Estimates for ideal, clean interfaces

crystal, theory, remark, work of interfacial separation [J m-2]
AgInSe2(101) grown on WSe2(0001), ML-estimated r2SCAN+rVV10, -, 0.22
Imma Zn2SnO4(001) [spinel (100)] on Fm-3m YN(100), ML-estimated r2SCAN+rVV10, -, 1.57
P-31c Ti6O(10-10) on P-3m1 CaMg2N2(0001), ML-estimated r2SCAN+rVV10, this method failed a lab check: work of separation, 2.27
LaGaO3(001) grown on NdAlO3(10-14), ML-estimated r2SCAN+rVV10, -, 3.21
P63/mmc VP(10-10) on Pm-3m CoAl(110), ML-estimated r2SCAN+rVV10, -, 2.88
Na3As(10-10) grown on TcP3(100), ML-estimated r2SCAN+rVV10, -, 0.71
YH2(111) grown on NbAs2(20-1), ML-estimated r2SCAN+rVV10, -, 2.12
SrHg(100) grown on Hf5Ge3(10-10), ML-estimated r2SCAN+rVV10, -, 2.24
AgAlTe2(103) grown on WS2(0001), ML-estimated r2SCAN+rVV10, -, 0.22
YNi2(111) grown on MoSi2(110), ML-estimated r2SCAN+rVV10, -, 3.31
HoTe(100) grown on Sb2Te(0001), ML-estimated r2SCAN+rVV10, -, 0.68
Fm-3m Co2MnGe(100) on Im-3m Nb(111), ML-estimated r2SCAN+rVV10, -, 4.84